- In₂BaSe₄ [Fddd, orthorhombic], tin on the indium site (SnIn): ML-HSE06 (remark: further charges may be stable) ε(+/0) − E_v 2.02 eV
- Pt₂TlSe₃ [P3̄m1, trigonal], arsenic on the selenium site (AsSe): ML-DD-RSH-CAM (remark: further charges may be stable) ε(+/0) − E_v 0.01 eV